Estimates from a network trained on simulations.

We ran ML-r2SCAN+rVV10 on Cr(110) on SnO2(100) (rutile structure) (remark: this method failed a lab check) and found that its work of separation W_sep is 3.6 J m⁻².
When the interface between Au(001) and NbB(010) is calculated with ML-r2SCAN+rVV10 (remark: this method failed a lab check), the work of separation W_sep is 3.7 J m⁻².
We ran ML-r2SCAN+rVV10 on Tl(0001) on MoN-ended MoN(11−20) (δ-MoN structure) (remark: this method failed a lab check) and found that its work of separation W_sep is 1.6 J m⁻².
We ran ML-r2SCAN+rVV10 on Cu3Au(111) on WB(110) (α-MoB structure) (remark: this method failed a lab check) and found that its work of separation W_sep is 3.0 J m⁻².
When the interface between Ir(111) and MoN(0001) is calculated with ML-r2SCAN+rVV10 (remark: this method failed a lab check), the work of separation W_sep is 3.3 J m⁻².
When the interface between Ga(010) and OsB₂(110) is calculated with ML-r2SCAN+rVV10 (remark: this method failed a lab check), the work of separation W_sep is 2.6 J m⁻².
We ran ML-r2SCAN+rVV10 on the interface between Sb(0001) and Ti-terminated Ti₂AlC(0001) (remark: this method failed a lab check) and found that its work of separation W_sep is 2.2 J m⁻².
We ran ML-r2SCAN+rVV10 on the interface between Ta(110) and SrMoO₄(112) (remark: this method failed a lab check) and found that its work of separation W_sep is 1.9 J m⁻².
We ran ML-r2SCAN+rVV10 on the interface between Ni(111) and Ti-terminated Ti₂AlN(0001) (remark: this method failed a lab check) and found that its work of separation W_sep is 5.6 J m⁻².
When the interface between Cu₃Au(111) and CaF₂(111) is calculated with ML-r2SCAN+rVV10 (remark: this method failed a lab check), the work of separation W_sep is 0.4 J m⁻².
We ran ML-r2SCAN+rVV10 on the interface between Ce(001) and Hf-terminated SrHfO₃(010) (remark: this method failed a lab check) and found that its work of separation W_sep is 1.8 J m⁻².
When the interface between Ce(111) and MgO(110) is calculated with ML-r2SCAN+rVV10 (remark: this method failed a lab check), the work of separation W_sep is 2.2 J m⁻².